Machine-learning estimates, not calculations

alpha-Al2O3 in R-3c, extra Cu atom between lattice sites directly beside one K atom in place of a host Al atom | estimated HSE06 | binding energy (positive if they attract) (K_Al(-2) + Cu_i(-1) → K_Al–Cu_i(-3)) 0.02 eV
wurtzite GaN, one Li atom in an interstitial position directly beside the Si-on-Ga substitution | estimated HSE06 | binding energy (positive if they attract) (Si_Ga(+1) + Li_i(+1) → Si_Ga–Li_i(+2)) -0.5 eV
HfO2 in Pca21, nearest-neighbor pair of a nitrogen interstitial and aluminum substituting for hafnium | ML-predicted HSE06 | energy lowering upon pairing, Al_Hf(-1) + N_i(+1) → Al_Hf–N_i(0) 1.06 eV
diamond cubic Si in Fd-3m, extra, interstitial K atom beside a Fe interstitial | ML-predicted HSE06 | pair binding energy (Fe_i(0) + K_i(+1) → Fe_i–K_i(+1)) 0.19 eV
alpha-quartz SiO2, B on the Si sublattice and one K atom in place of a host Si atom side by side | estimated HSE06 | stabilization energy of the pair in B_Si(0) + K_Si(0) → B_Si–K_Si(0) 2.71 eV
4H-SiC, complex of a fluorine atom occupying a silicon site and an extra, interstitial silicon atom | surrogate HSE06 | binding energy (attraction positive) for F_Si(0) + Si_i(+1) → F_Si–Si_i(+1) 5.18 eV
wurtzite ZnO, C in place of one Zn atom next to Zr substituting for Zn | estimated HSE06 | equilibrium binding energy at mid-gap -1.07 eV
beta-Ga2O3, C atom occupying a Ga site paired with Hf substituting for Ga | surrogate HSE06 | complex binding energy for total charge +3 -0.32 eV
Hf0.5Zr0.5O2 in hafnia's polar orthorhombic form, with Hf and Zr in alternate (001) planes, Cu_Hf-Ta_Hf complex | surrogate HSE06 | binding energy (positive if they attract) (Fermi level at the host's own trapped hole's level) 0.13 eV